Surrogate-model predictions

baddeleyite-type HfO2, interstitial chromium complexed with substitutional calcium on the hafnium site (Cr_i–Ca_Hf) by ML-HSE06 => pair binding energy for (Ca_Hf-Cr_i) (q = -3) formed from Ca_Hf (q = -2) + Cr_i (q = -1) (energy cost of separating the pair) -0.11 eV
3C-SiC (space group #216), substitutional tin on the carbon site complexed with substitutional selenium on the carbon site (Sn_C–Se_C) by ML-predicted HSE06 => pair binding energy for (Se_C-Sn_C) (q = +3) formed from Se_C (q = +2) + Sn_C (q = +1) (energy cost of separating the pair) -0.81 eV
α-Al2O3 (space group #167), substitutional tantalum on the aluminum site complexed with substitutional arsenic on the aluminum site (Ta_Al–As_Al) by estimated HSE06 (remark: shallow levels aren't counted) => (1+/0) level's depth below the conduction band minimum 3.17 eV